Surrogate-model predictions (not calculations)

Calculations on Pd6IrAl (Pm-3, no. 200) with ML-DFT-r2SCAN yield a K of 201 GPa.
With ML-DFT-r2SCAN, we obtain for BaTi3Mn2AlCo2Ir5 (P-4m2) a K of 131 GPa.
With ML-DFT-r2SCAN, we obtain for TiNb3Rh4 (P4/mmm) a K of 231 GPa.
Calculations on La3RuGe (P21/m) with ML-DFT-r2SCAN yield a K of 47 GPa.
With ML-DFT-r2SCAN, we obtain for TiAu3Zn (C2/m, no. 12) a K of 142 GPa.
With ML-DFT-r2SCAN, we obtain for Hf3V3Fe6PN (P1, no. 1) a K of 161 GPa.
With ML-DFT-r2SCAN, we obtain for Cs4Sr3B2Te4Se4 (C2, no. 5) a K of 19 GPa.
With ML-DFT-r2SCAN, we obtain for Ti4Ge2CO (P-3m1) a K of 169 GPa.